Predictions of a model fitted to DFT for known or invented materials (not simulated directly).

a-Ti0.44Nb0.3La0.26O2.02
functional: ML-r2SCAN+rVV10
remark: a learned potential made the glass
density: 4.89 g/cm³

Cu0.61Fe0.25Si0.14 amorphous alloy
functional: ML-r²SCAN
remark: a learned potential made the glass
density: 7.91 g/cm³

Nb0.76B0.24 amorphous alloy
functional: ML-r²SCAN
remark: a learned potential made the glass
density: 7.74 g/cm³

a-InSnZnOx (In:Sn:Zn = 56:27:17)
functional: ML-r2SCAN+rVV10
remark: a learned potential made the glass
density: 6.66 g/cm³

amorphous Si76Hf19Zn5 oxide
functional: ML-r2SCAN+rVV10
remark: a learned potential made the glass
density: 3.48 g/cm³

a-Ge0.79In0.15Sn0.06
functional: ML-r2SCAN+rVV10
remark: a learned potential made the glass
density: 5.79 g/cm³

Fe0.83B0.11Nb0.06 amorphous alloy
functional: ML-r²SCAN
remark: a learned potential made the glass
density: 7.60 g/cm³

a-Sn0.76In0.17Hf0.07O1.92
functional: ML-r2SCAN+rVV10
remark: a learned potential made the glass
density: 6.84 g/cm³

a-Zr0.91Mg0.05Nb0.04O1.97
functional: ML-r2SCAN+rVV10
remark: a learned potential made the glass
density: 5.42 g/cm³

a-W0.6Al0.4O2.4
functional: ML-r2SCAN+rVV10
remark: a learned potential made the glass
density: 4.86 g/cm³

Co0.58B0.39Sc0.03 amorphous alloy
functional: ML-r²SCAN
remark: a learned potential made the glass
density: 7.45 g/cm³

amorphous Zr53Hf24Ge14Si9 oxynitride with 42% N
functional: ML-r2SCAN+rVV10
remark: a learned potential made the glass
density: 6.37 g/cm³

amorphous silicon aluminum boron oxynitride (Al/(Si+Al+B) = 0.33, B/(Si+Al+B) = 0.09, N/(N+O) = 0.23)
functional: ML-r2SCAN+rVV10
remark: a learned potential made the glass
density: 2.62 g/cm³

a-La0.94Nb0.06O1.56
functional: ML-r2SCAN+rVV10
remark: a learned potential made the glass
density: 6.16 g/cm³

a-B0.43Cu0.3Zr0.27
functional: ML-r²SCAN
remark: a learned potential made the glass
density: 6.64 g/cm³

amorphous La60Y28Fe8Mg4 oxide
functional: ML-r2SCAN+rVV10
remark: a learned potential made the glass
density: 5.80 g/cm³

amorphous Al69La19Ti12 oxide
functional: ML-r2SCAN+rVV10
remark: a learned potential made the glass
density: 4.04 g/cm³

a-Se0.5Te0.35Ta0.15
functional: ML-r2SCAN+rVV10
remark: a learned potential made the glass
density: 5.61 g/cm³

amorphous Ge26Te62Se12
functional: ML-r2SCAN+rVV10
remark: a learned potential made the glass
density: 5.23 g/cm³

amorphous Al49Sn30Zn21 oxide
functional: ML-r2SCAN+rVV10
remark: a learned potential made the glass
density: 4.90 g/cm³

Fe0.62Co0.21Y0.17 amorphous alloy
functional: ML-r²SCAN
remark: a learned potential made the glass
density: 6.92 g/cm³

a-Se0.37As0.35Si0.28
functional: ML-r2SCAN+rVV10
remark: a learned potential made the glass
density: 3.69 g/cm³

a-InZnSnOx (In:Zn:Sn = 50:34:16)
functional: ML-r2SCAN+rVV10
remark: a learned potential made the glass
density: 6.51 g/cm³

a-Si0.43Al0.36Y0.16Ca0.05O1.69
functional: ML-r2SCAN+rVV10
remark: a learned potential made the glass
density: 3.10 g/cm³

amorphous Fe51Si49 oxynitride with 59% N
functional: ML-r2SCAN+rVV10
remark: a learned potential made the glass
density: 3.97 g/cm³

amorphous silicon aluminum oxynitride (Al/(Si+Al) = 0.27, N/(N+O) = 0.53)
functional: ML-r2SCAN+rVV10
remark: a learned potential made the glass
density: 2.88 g/cm³

Zr0.59B0.15Y0.15Cu0.11 amorphous alloy
functional: ML-r²SCAN
remark: a learned potential made the glass
density: 6.07 g/cm³

amorphous Ge25Sn14S45Ta16
functional: ML-r2SCAN+rVV10
remark: a learned potential made the glass
density: 5.41 g/cm³

a-S-P (40 at.% P, balance S)
functional: ML-r2SCAN+rVV10
remark: a learned potential made the glass
density: 2.35 g/cm³

Co-B-W amorphous alloy (10 at.% B and 10 at.% W, balance Co)
functional: ML-r²SCAN
remark: a learned potential made the glass
density: 10.23 g/cm³

Fe0.57Si0.29Nb0.1P0.04 amorphous alloy
functional: ML-r²SCAN
remark: a learned potential made the glass
density: 6.74 g/cm³

amorphous Zr82Y18
functional: ML-r²SCAN
remark: a learned potential made the glass
density: 6.09 g/cm³